These calculated values have been blurred a little, so none is exact

Crystal  System  Functional  Remark  ε(3−/4−) − E$_{v}$ [eV]
theta-aluminum oxide  Mg-vacancy pair (MgAl–VAl)  approximate HSE06  Mg_Al–v_Al(-3) may not be converged; Mg_Al–v_Al(-4) may not be converged; Mg_Al–v_Al can rearrange into a lower defect  2.64